ML-r2SCAN+U predicts that ScMn3InF11 (P2_1/c) (evaluated at temperature T = 300 K) has an off-diagonal contribution to lattice thermal conductivity in percent of 39.0.

ML-r2SCAN+U predicts that Mn2VIn3F13 (R3m) (evaluated at temperature T = 300 K) has an off-diagonal contribution to lattice thermal conductivity in percent of 45.7.

ML-r2SCAN meta-GGA predicts that ordered GeTe0.5S1.5 (I-4) (evaluated at temperature T = 300 K) has an off-diagonal contribution to lattice thermal conductivity in percent of 1.9.

ML-r2SCAN+rVV10 gives ZnAl4Sb4Te (R3m) (at 300 K) an off-diagonal contribution to lattice thermal conductivity in percent of 0.6.

ML-r2SCAN+U predicts that CuMnCr2O6 (R3) (evaluated at temperature T = 300 K) has an off-diagonal contribution to lattice thermal conductivity in percent of 2.7.

ML-r2SCAN+rVV10 gives Bi3Te2SeCl3 (C2/c) (evaluated at temperature T = 300 K) an off-diagonal contribution to lattice thermal conductivity in percent of 13.9.

ML-r2SCAN meta-GGA predicts that FeGaTeS4 (I-4) (evaluated at temperature T = 300 K) has an off-diagonal contribution to lattice thermal conductivity in percent of 3.0.

ML-r2SCAN+U gives CaMnF6 (Pccm) (at 300 K) an off-diagonal contribution to lattice thermal conductivity in percent of 30.4.

ML-r2SCAN meta-GGA predicts that Cu3MoO6 (Pa-3) (at 300 K) has an off-diagonal contribution to lattice thermal conductivity in percent of 41.5.

ML-r2SCAN meta-GGA predicts that U2(CN2)Cl2 (C2/m) (evaluated at temperature T = 300 K) has an off-diagonal contribution to lattice thermal conductivity in percent of 2.6.

ML-r2SCAN+U predicts that In2V2O7 (C2/c) (evaluated at temperature T = 300 K) has an off-diagonal contribution to lattice thermal conductivity in percent of 17.6.

ML-r2SCAN+U gives barium copper niobate (P-3m1) (evaluated at temperature T = 300 K) an off-diagonal contribution to lattice thermal conductivity in percent of 14.1.

ML-r2SCAN meta-GGA predicts that SrRh2(As2O7)2 (P-1) (evaluated at temperature T = 300 K) has an off-diagonal contribution to lattice thermal conductivity in percent of 17.3.

ML-r2SCAN+rVV10 gives CaSn4Te5 (Immm) (evaluated at temperature T = 300 K) an off-diagonal contribution to lattice thermal conductivity in percent of 20.8.

ML-r2SCAN meta-GGA predicts that SiAs2 (Pbam) (at 300 K) has an off-diagonal contribution to lattice thermal conductivity in percent of 0.3.

ML-r2SCAN+rVV10 predicts that Ba2YGaTe5 (Cmc21) (at 300 K) has an off-diagonal contribution to lattice thermal conductivity in percent of 7.4.

ML-r2SCAN meta-GGA gives CaPt(NdO3)2 (P31c) (evaluated at temperature T = 300 K) an off-diagonal contribution to lattice thermal conductivity in percent of 12.4.

ML-r2SCAN meta-GGA gives NaMgAlF6 (P321) (at 300 K) an off-diagonal contribution to lattice thermal conductivity in percent of 15.8.

ML-r2SCAN+U gives Pb2Mo3O8 (P6_3mc) (evaluated at temperature T = 300 K) an off-diagonal contribution to lattice thermal conductivity in percent of 15.3.

ML-r2SCAN+rVV10 predicts that Ga2SiTe (I-42d) (evaluated at temperature T = 300 K) has an off-diagonal contribution to lattice thermal conductivity in percent of 1.0.

ML-r2SCAN+U gives Lu2Be2FeGe2O10 (P2_1/c) (evaluated at temperature T = 300 K) an off-diagonal contribution to lattice thermal conductivity in percent of 8.7.

ML-r2SCAN+rVV10 gives ScSeCl (R-3) (evaluated at temperature T = 300 K) an off-diagonal contribution to lattice thermal conductivity in percent of 2.5.

ML-r2SCAN+U gives Ta2TiCr2Ni2O12 (C2/c) (evaluated at temperature T = 300 K) an off-diagonal contribution to lattice thermal conductivity in percent of 7.8.

ML-r2SCAN meta-GGA gives BaSb2Sc4Se12 (C2/c) (at 300 K) an off-diagonal contribution to lattice thermal conductivity in percent of 28.6.

ML-r2SCAN meta-GGA predicts that BaPb2Ca2F10 (I4/mmm) (evaluated at temperature T = 300 K) has an off-diagonal contribution to lattice thermal conductivity in percent of 28.8.

ML-r2SCAN meta-GGA predicts that orthorhombic lutetium trifluoride (evaluated at temperature T = 300 K) has an off-diagonal contribution to lattice thermal conductivity in percent of 8.7.

ML-r2SCAN+U predicts that MgMnF6 (P-31c) (at 300 K) has an off-diagonal contribution to lattice thermal conductivity in percent of 5.6.

ML-r2SCAN+U gives AgSbW2O2F12 (P2/c) (evaluated at temperature T = 300 K) an off-diagonal contribution to lattice thermal conductivity in percent of 47.6.

ML-r2SCAN meta-GGA predicts that Ra3Ga2Ge4O14 (P321) (evaluated at temperature T = 300 K) has an off-diagonal contribution to lattice thermal conductivity in percent of 10.9.

ML-r2SCAN+rVV10 predicts that La2SnI2 (P-3m1) (evaluated at temperature T = 300 K) has an off-diagonal contribution to lattice thermal conductivity in percent of 1.7.

ML-r2SCAN meta-GGA predicts that LiCdAlF6 (P321) (evaluated at temperature T = 300 K) has an off-diagonal contribution to lattice thermal conductivity in percent of 18.4.

ML-r2SCAN+rVV10 predicts that ZrSiTe4 (Cmc2_1) (evaluated at temperature T = 300 K) has an off-diagonal contribution to lattice thermal conductivity in percent of 1.2.